Machine-learning estimates, not calculations

| Formula | Symmetry | Case | Method | Remark | Result |
|---|---|---|---|---|---|
| theta-Al2O3 | - | arsenic atom occupying an oxygen site next to beryllium substituting for aluminum | ML-predicted HSE06 | - | fixed-charge binding energy for As_O(+1) + Be_Al(-1) → As_O–Be_Al(0) 1.48 eV |
| wurtzite AlN | - | substitutional Fe on the Al sublattice next to Ti at an Al site | estimated HSE06 | shallow levels aren't counted | 0/-1 thermodynamic level (from VBM) 4.06 eV |
| monoclinic ZrO2 | - | nearest-neighbor pair of W at a Zr site and a Nb atom occupying a Zr site | estimated HSE06 | - | binding energy of the neutral pair 0.09 eV |
| rutile SnO2 | P42/mnm | In on Sn's site next to Si on Sn's site | surrogate HSE06 | - | binding energy with the Fermi level at mid-gap 0.2 eV |
| α-quartz SiO2 | - | single Na interstitial as a nearest neighbour of substitutional Y on the Si site | estimated HSE06 | - | binding energy for Y_Si(+1) + Na_i(+1) → Y_Si–Na_i(+2) 0.02 eV |
| rhombohedral perovskite LaAlO3 | - | complex of Ba at a La site and substitutional Na on the La sublattice | ML-estimated HSE06 | shallow levels aren't counted | depth of the -1/-2 level below the CBM 4.53 eV |
| diamond cubic Si | Fd-3m | Pt_Si-Cu_i complex | ML-estimated HSE06 | shallow levels aren't counted | transition level above valence band (+1/0) 0.47 eV |
| SiC | P63mc | migration of interstitial calcium, 4H, charge +2 | estimated r2SCAN | - | migration barrier 2.26 eV |
| polar orthorhombic HfO2 | - | nearest-neighbor pair of a vacant O site and substitutional Lu on the Hf sublattice | ML-HSE06 | shallow levels aren't counted | energy of the 0/-1 transition above the valence band top 4.37 eV |
| fluorite CaF2 | - | +3 state of interstitial N atoms | estimated r2SCAN | - | diffusion barrier 0.9 eV |
| monoclinic Ga2O3 | - | B_Ga substitution next to scandium on the gallium site | ML-predicted HSE06 | - | binding energy at E_F = the host's own trapped hole's level 0.25 eV |
| Ge | Fd-3m | Ta on interstitial sites, q = -1, diamond-cubic | surrogate r2SCAN | - | migration barrier 1.54 eV |
| bixbyite In2O3 | - | extra, interstitial Cu atom next to a N_i interstitial | surrogate HSE06 | shallow levels aren't counted | thermodynamic +3/+2 level above the valence band 0.94 eV |
| cubic BN | - | nearest-neighbour pair of a single Zr atom replacing B and the O-on-N substitution | ML-predicted HSE06 | - | binding energy (positive if they attract) (between neutral defects) 2.98 eV |
| CuAu-I ordered InGaAs2 | - | substitutional F on the As sublattice paired with an extra, interstitial Mn atom, an ordered alloy | ML-HSE06 | - | binding energy (positive if they attract) (Fermi level at the valence band's top) -0.23 eV |
| Hf0.5Zr0.5O2 in hafnia's polar orthorhombic form, with Hf and Zr in alternate (001) planes | - | V_Zr vacancy next to an oxygen interstitial | ML-predicted HSE06 | - | binding energy associated with v_Zr(0) + O_i(+2) → v_Zr–O_i(+2) 2.4 eV |